TcLi₆ (111) (Cmcm) by ML-DFT (r2SCAN) => surface formation energy 0.59 J m-2
In3Ge5P3Se6S5 (P63mc) by ML-r2SCAN+rVV10 => effective hole mass 1.29 m₀
TiVWMo3 (P63mc) by ML-DFT (r2SCAN) => E_f -0.10 eV atom⁻¹
amorphous Te46Fe45Zr9 oxide by ML-r2SCAN with HSE06's shift (remark: a learned potential made the glass; this method failed a lab check) => predicted optical gap E_opt from Tauc extrapolation 3.63 eV
CsRbHfBr₆ (R3̄) by ML-r2SCAN+rVV10 => electron band mass 5.5 m₀
ScGa₃Mo₂O₁₂ (F4̄3c) by ML-r2SCAN+U, with HSE06's ε∞ => static dielectric constant ε_0 10.2
Th2HfO6 (P-3m1) by ML-DFT (r2SCAN) => orientation-averaged linear expansion coefficient α(300 K) 8.9 ×10⁻⁶ K⁻¹
monolayer PtS2 on PtTe by ML-r2SCAN+rVV10 => unrelaxed W_sep 0.34 J m-2
Zn₃PBr₃ (Pm) by ML-r2SCAN+rVV10 => effective hole mass 0.53 m₀
CaY₂Po₄ (201) (P2/c) by ML-r2SCAN+rVV10 => ionization potential (IP) 4.97 eV
Nb₂₁S₈(100)/AlInP₂(001) [zincblende (100)] stack by ML-r2SCAN+rVV10 with HSE06 band edges (remark: this method failed a lab check) => electron injection barrier 1.04 eV
perite (PbBiO₂Cl) by ML-hybrid DFT (HSE06) => optical dielectric constant 5.01